Rough figures, taken from calculations and perturbed at random.

Density functional theory with approximate r2SCAN+rVV10 with HSE06 band edges puts the valence-band offset (film minus the substrate) for the 4H SiC (11-20)/AlN (11-20) heterojunction at about 1.99 eV.
For the GeF2 (011)/InSb (110) heterojunction, approximate r2SCAN+rVV10 with HSE06 band edges gives the valence-band offset (film minus the substrate) as -3.3 eV.
Estimated valence-band offset (film minus the substrate) for the HgCdTe2 (100) [zincblende (110)]/ZrGeO4 (112) heterojunction (approximate r2SCAN+rVV10 with HSE06 band edges): 3.01 eV.
If you need the valence-band offset (film minus the substrate) for Cmc21 HfGeTe4(010) on F-43m GaN(110), approximate r2SCAN+rVV10 with HSE06 band edges gives about 2.1 eV.
The approximate r2SCAN+rVV10 with HSE06 band edges prediction for the valence-band offset (film minus the substrate) of the NaInSe2 (10-14)/ScAlN2 (110) [wurtzite (10-10)] heterojunction is about 0.09 eV.
Our approximate r2SCAN+rVV10 with HSE06 band edges estimate of the valence-band offset (film minus the substrate) for the BaSe (100)/LuNiSb (110) heterojunction is -2.96 eV.
The predicted valence-band offset (film minus the substrate) for P63/mmc MoSe2(0001) on F-43m InAs(111)A, using approximate r2SCAN+rVV10 with HSE06 band edges, is about -0.96 eV.
The valence-band offset (film minus the substrate) that approximate r2SCAN+rVV10 with HSE06 band edges assigns to the As2S3 (010)/Cu2O (110) heterojunction is about -1.70 eV.
The approximate r2SCAN+rVV10 with HSE06 band edges value of the valence-band offset (film minus the substrate) for P63/mmc InSe(0001) on Fm-3m HfO2(111) is 2.2 eV.
Result for the PbSe (100)/InGaAs2 (100) [zincblende (110)] heterojunction, approximate r2SCAN+rVV10 with HSE06 band edges level, valence-band offset (film minus the substrate): about 0.1 eV.
Using approximate r2SCAN+rVV10 with HSE06 band edges, we find that the valence-band offset (film minus the substrate) for the Sb2Te2Se (0001)/As2Te3 (001) heterojunction is about -0.3 eV.
Approximate r2SCAN+rVV10 with HSE06 band edges puts the valence-band offset (film minus the substrate) for the Cu2MgSiSe4 (010)/CuGaSe2 (101) heterojunction at about -0.1 eV.
The entry for the Nb2O5 (111)/SiO2 (110) [I-42d] heterojunction records the approximate r2SCAN+rVV10 with HSE06 band edges valence-band offset (film minus the substrate) as 1.27 eV.
Approximate r2SCAN+rVV10 with HSE06 band edges | the PbSe (100)/BaAl2Te4 (100) heterojunction | valence-band offset (film minus the substrate) | about 1.10 eV
